ML estimates (not first-principles results).

With ML-r2SCAN+rVV10, we obtain for palladium(001) bonded to MnP-structured platinum silicide (111) (remark: this method failed a lab check) a work of separation of 3.8 J/m².

With ML-r2SCAN+rVV10, we obtain for rhodium(001) bonded to anti-CdI2-structured diniobium carbide (01−11) (remark: this method failed a lab check) a work of separation of 5.0 J/m².

With ML-r2SCAN+rVV10, we obtain for nickel(001) bonded to anti-CdI2-structured diniobium carbide (01−12) (remark: this method failed a lab check) a work of separation of 4.1 J/m².

With ML-r2SCAN+rVV10, we obtain for TiAl(101) on O-ended PdCoO2(0001) (delafossite structure) (remark: this method failed a lab check) a work of separation of 5.0 J/m².

With ML-r2SCAN+rVV10, we obtain for hafnium(0001) bonded to delafossite-structured PdCoO2(01−12) (remark: this method failed a lab check) a work of separation of 4.8 J/m².

Calculations on Pt3Sn(111) bonded to TiSi-terminated Mn5Si3-structured pentatitanium trisilicide (10−11) with ML-r2SCAN+rVV10 (remark: this method failed a lab check) yield a work of separation of 3.9 J/m².

Calculations on cobalt aluminide (110) bonded to pseudobrookite-structured tantalum(V) nitride (110) with ML-r2SCAN+rVV10 (remark: this method failed a lab check) yield a work of separation of 1.9 J/m².

With ML-r2SCAN+rVV10, we obtain for iridium(001) bonded to CuAl2-structured dimolybdenum boride (101) (remark: this method failed a lab check) a work of separation of 5.7 J/m².

With ML-r2SCAN+rVV10, we obtain for copper(001) bonded to MnP-structured palladium monosilicide (011) (remark: this method failed a lab check) a work of separation of 2.9 J/m².

With ML-r2SCAN+rVV10, we obtain for strontium(001) bonded to MoN-terminated δ-MoN-structured molybdenum mononitride (11−20) (remark: this method failed a lab check) a work of separation of 2.0 J/m².

With ML-r2SCAN+rVV10, we obtain for calcium(111) bonded to A-type sesquioxide-structured lanthanum oxide (0001) (remark: this method failed a lab check) a work of separation of 0.9 J/m².

With ML-r2SCAN+rVV10, we obtain for barium(110) bonded to titanium dioxide (001) (brookite type) (remark: this method failed a lab check) a work of separation of 1.9 J/m².

Calculations on Ni(001) on Ga2O3(100) (β-gallia structure) with ML-r2SCAN+rVV10 (remark: this method failed a lab check) yield a work of separation of 1.2 J/m².

With ML-r2SCAN+rVV10, we obtain for niobium(110) bonded to rock salt-structured magnesium oxide (110) (remark: this method failed a lab check) a work of separation of 2.3 J/m².

With ML-r2SCAN+rVV10, we obtain for copper(111) bonded to zircon-structured yttrium orthovanadate (100) (remark: this method failed a lab check) a work of separation of 0.7 J/m².

Calculations on nickel(111) bonded to B-terminated rhenium diboride-structured rhenium diboride (0001) with ML-r2SCAN+rVV10 (remark: this method failed a lab check) yield a work of separation of 3.8 J/m².

With ML-r2SCAN+rVV10, we obtain for RuAl(110) on MgO(110) (rock salt structure) (remark: this method failed a lab check) a work of separation of 2.1 J/m².

Calculations on Li(110) on ZrSi(210) (FeB structure) with ML-r2SCAN+rVV10 (remark: this method failed a lab check) yield a work of separation of 1.7 J/m².

With ML-r2SCAN+rVV10, we obtain for tungsten(110) bonded to rhombohedral MoB2-structured molybdenum diboride (10−14) (remark: this method failed a lab check) a work of separation of 4.8 J/m².

With ML-r2SCAN+rVV10, we obtain for iridium(001) bonded to scheelite-structured lead tungstate (101) (remark: this method failed a lab check) a work of separation of 0.9 J/m².

Calculations on calcium(111) bonded to tantalum nitride (110) (rock salt type) with ML-r2SCAN+rVV10 (remark: this method failed a lab check) yield a work of separation of 2.7 J/m².

Calculations on silver(001) bonded to wurtzite-structured aluminum nitride (11−20) with ML-r2SCAN+rVV10 (remark: this method failed a lab check) yield a work of separation of 1.2 J/m².

With ML-r2SCAN+rVV10, we obtain for yttrium(0001) bonded to ilmenite-structured zinc metatitanate (0001) (remark: this method failed a lab check) a work of separation of 3.2 J/m².

Calculations on chromium(110) bonded to rhombohedral MoB2-structured molybdenum diboride (10−14) with ML-r2SCAN+rVV10 (remark: this method failed a lab check) yield a work of separation of 4.2 J/m².